Surrogate-model predictions

Crystal	Symmetry	System	Functional	Remark	Result
diamond cubic silicon	Fd-3m, cubic	Al_{Si}–Bi_{Si} complex	surrogate HSE06 hybrid DFT	-	pairing energy ((Al_{Si}-Bi_{Si})× from Al_{Si}′ + Bi_{Si}•, energy released on pairing) 0.67 eV
magnesium oxide	Fm-3m, cubic	Nb_{Mg}–Ti_{Mg} complex	ML-estimated HSE06 hybrid DFT	-	pairing energy ((Nb_{Mg}-Ti_{Mg})•• from Nb_{Mg}• + Ti_{Mg}•, energy released on pairing) -0.22 eV
ceria (CeO2)	Fm-3m, cubic	V_{O}–F_{i} complex	surrogate HSE06 hybrid DFT	-	pairing energy ((V_{O}-F_{i})× from V_{O}• + F_{i}′, energy released on pairing) 0.89 eV
alpha-quartz silica	-	Mg_{Si}–N_{i} complex	ML-predicted HSE06 hybrid DFT	-	pairing energy ((Mg_{Si}-N_{i})′′′ from Mg_{Si}′′ + N_{i}′, energy released on pairing) -1.48 eV
4H-silicon carbide	-	Sc_{Si}–N_{i} complex	ML-HSE06 hybrid DFT	-	pairing energy ((Sc_{Si}-N_{i})•• from Sc_{Si}× + N_{i}••, energy released on pairing) 1.35 eV
wurtzite aluminum nitride	P63mc, hexagonal	La_{Al}–Ti_{Al} complex	ML-predicted HSE06 hybrid DFT	-	pairing energy ((La_{Al}-Ti_{Al})•• from La_{Al}• + Ti_{Al}•, energy released on pairing) -0.15 eV
hexagonal boron nitride	P63/mmc, hexagonal	Cr_{i} diffusion, neutral charge state	ML-estimated r2SCAN meta-GGA	-	migration barrier 0.31 eV
bixbyite In2O3	Ia-3	As on In's site next to interstitial K	surrogate HSE06 hybrid DFT	-	pairing energy (neutral pair from neutral constituents, energy released on pairing) 0.43 eV
IGZO	P2/m, monoclinic	Sn_{Zn}–Li_{i} complex, an ordered alloy	estimated HSE06 hybrid DFT	shallow levels aren't counted	(+/3+) defect level above the top of the valence band 2.69 eV
m-zirconia	-	N_{i}–Ni_{i} complex	surrogate HSE06 hybrid DFT	shallow levels aren't counted	(3+/4+) defect level above the top of the valence band 1.46 eV
bixbyite scandium oxide	Ia-3, cubic	Ag_{i} diffusion, neutral charge state	ML-HSE06 hybrid DFT	-	migration barrier 1.17 eV
zinc-blende ZnS	-	V_{S}–O_{i} complex	ML-HSE06 hybrid DFT	-	pairing energy ((V_{S}-O_{i})•• from V_{S}•• + O_{i}×, energy released on pairing) 1.24 eV
alpha-alumina	-	Cd_{Al}–F_{i} complex	ML-estimated HSE06 hybrid DFT	-	pairing energy ((Cd_{Al}-F_{i})′′ from Cd_{Al}′ + F_{i}′, energy released on pairing) -0.09 eV
monoclinic HfO2	P21/c	Sr on Hf's site next to interstitial Be	ML-predicted HSE06 hybrid DFT	-	pairing energy ((Sr_{Hf}-Be_{i})•• from Sr_{Hf}× + Be_{i}••, energy released on pairing) 0.35 eV
tetragonal germanium dioxide	-	Ga_{Ge}–Ni_{i} complex	ML-estimated HSE06 hybrid DFT	shallow levels aren't counted	(0/+) defect level above the top of the valence band 2.31 eV
2H-WS2	P63/mmc	C on W's site next to Y on W's site	ML-HSE06 hybrid DFT	shallow levels aren't counted	(2−/−) defect level above the top of the valence band 0.8 eV